Compound	Symmetry	Case	Theory	Remark	Result
Y8W11O46 (yttrium tungsten oxide)	P2	oxygen diffusion via vacancies, ion charge: -2, path: the easiest	ML-r²SCAN+U on a learned potential's paths	-	E_mig 0.84 eV
R-3m RbSmSe2(0001) on Fm-3m NaF(100)	-	-	ML-r²SCAN+rVV10 with HSE06 band edges	4f levels left out	VBO (RbSmSe2 − NaF) 5.85 eV
CaZr2Ga3	Cmmm	-	ML-r²SCAN	-	shear modulus 37.2 GPa
La3Pd4Sb4 (lanthanum palladium antimonide)	Immm	-	ML-r²SCAN	-	room-temperature resistivity 83 μΩ·cm
ML GaTe supported on NbN(100)	-	-	ML-r²SCAN+rVV10	-	unrelaxed work of adhesion 0.86 J/m2
Na2As7Te12	C2/m	-	ML-r²SCAN	-	E_f -0.12 eV/atom
BaRb2GeCl6	Fmmm	-	ML-r²SCAN+rVV10	-	estimated band gap E_g 3.57 eV
Nb15Al3Sn2	P2/m	(001) surface	ML-r²SCAN	-	surface energy γ 2.04 J/m2
ordered YGe0.125Si0.875	C2	(110) slab	ML-r²SCAN	-	vacuum work function 3.39 eV
BaCaMgSbP	Cmc21	(110) surface	ML-r²SCAN+rVV10	-	surface energy γ 0.79 J/m2
MnCo4Ge6	I-42m	-	ML-r²SCAN	-	bare plasma frequency ω_pl 2.59 eV
DyCd8	I4/mmm	Cd and Dy on each other's sites, charge: 0	ML-r²SCAN	-	swap energy ΔE_swap for two nearby atoms 1.01 eV
CaZnMnF6	P-31c	-	ML-r²SCAN+U	-	average electron effective mass 0.55 m0
CoZnBa4Si4O14	P-4	-	ML-r²SCAN+U and HSE06	-	static dielectric constant ε_0 8.9
ZrSi on AlGaN2(000-1)	-	-	ML-r²SCAN	-	interfacial energy 0.64 J/m2
CsPtS2O8	P-1	-	ML-r²SCAN	-	static dielectric constant ε_0 7.6